Surrogate-model predictions

crystal  theory  remark  interfacial work of separation [J m-2]
Ag(111) in contact with MoSi-terminated Mo3Si(001) (A15 structure)  estimated r2SCAN+rVV10  this method has passed no lab check, and failed one on pairs that react  2.51
cubic Nb3Ge(100) covered by cubic TiW(100) [bcc (100)]  estimated r2SCAN+rVV10  -  4.22
tetragonal Y2BiO2(001) covered by cubic ZrB12(111)  estimated r2SCAN+rVV10  -  3.88
hexagonal MoS2(0001) covered by 4H SiC(0001)B  estimated r2SCAN+rVV10  -  0.65
α-Pt2Si(101) covered by orthorhombic YSi(010)  estimated r2SCAN+rVV10  -  2.72
fcc Ag(100) covered by cubic LaMg(100)  estimated r2SCAN+rVV10  -  2.07
hexagonal Co(0001) covered by trigonal TiTe2(0001)  estimated r2SCAN+rVV10  -  1.24
orthorhombic Rh2S3(001) covered by orthorhombic BaZnF4(010)  estimated r2SCAN+rVV10  -  0.35
trigonal TiS2(0001) covered by orthorhombic Pt2Ge3(100)  estimated r2SCAN+rVV10  this method failed a lab check: work of separation  1.49
fcc Ag(111) covered by orthorhombic V2B3(010)  estimated r2SCAN+rVV10  -  2.85
trigonal TiTe2(0001) covered by cubic YH2(110)  estimated r2SCAN+rVV10  -  1.32
hexagonal Ru(0001) covered by CsCl-type HoHg(111)  estimated r2SCAN+rVV10  -  3.39
rhombohedral SrNiF6(11-20) covered by TiSi2(111) [Fddd]  estimated r2SCAN+rVV10  this method failed a lab check: work of separation  2.32
tetragonal Ta2Ni(101) covered by hexagonal NbN(10-11)  estimated r2SCAN+rVV10  -  4.73
tetragonal HfO2(101) covered by tetragonal MoSi2(110)  estimated r2SCAN+rVV10  this method failed a lab check: work of separation  1.29
trigonal Zr5Te6(11-20) covered by cubic FeRh(110)  estimated r2SCAN+rVV10  -  2.21
hexagonal NbB2(0001) covered by orthorhombic Cr3C2(100)  estimated r2SCAN+rVV10  -  5.36
orthorhombic Cr3C2(001) covered by orthorhombic PtSi(011)  estimated r2SCAN+rVV10  -  3.42
tetragonal Ba2ZrO4(001) covered by fcc Pd(100)  estimated r2SCAN+rVV10  this method failed a lab check: work of separation  1.24
P6/mmm AlB2(0001) on Fm-3m HgPo(100)  estimated r2SCAN+rVV10  -  1.38
cubic YbHg(110) covered by fcc Cu(110)  estimated r2SCAN+rVV10  -  2.73
delafossite CuCrO2(1-102) covered by tetragonal AgAlSe2(101)  estimated r2SCAN+rVV10  -  1.3
tetragonal PdS(101) covered by rhombohedral CaCN2(01-12)  estimated r2SCAN+rVV10  -  0.99
perovskite GdGaO3(110) covered by monoclinic ZnSiO3(100)  estimated r2SCAN+rVV10  -  2
Cmcm SrSn(001) on R-3m CdCN2(11-20)  estimated r2SCAN+rVV10  this method failed a lab check: work of separation  1.06
orthorhombic NbB(001) covered by cubic TaN(100)  estimated r2SCAN+rVV10  -  3.8
trigonal CaSb2O6(10-12) covered by tetragonal Ca4Sb2O(001)  estimated r2SCAN+rVV10  -  1.25
tetragonal PtS(110) covered by hexagonal AlB2(10-12)  estimated r2SCAN+rVV10  this method failed a lab check: work of separation  2.95
cubic InSb(110) covered by cubic TbHg(111)  estimated r2SCAN+rVV10  this method failed a lab check: work of separation  1.91
hexagonal AgCoO2(0001) covered by cubic Pd3Sn(111)  estimated r2SCAN+rVV10  this method failed a lab check: work of separation  2.35
Pb(001) in contact with RuB2(210) (ruthenium diboride structure)  estimated r2SCAN+rVV10  this method has passed no lab check, and failed one on pairs that react  1.51
Cmcm YGe3(010) on P6/mmm ThNi2(10-11)  estimated r2SCAN+rVV10  -  3.03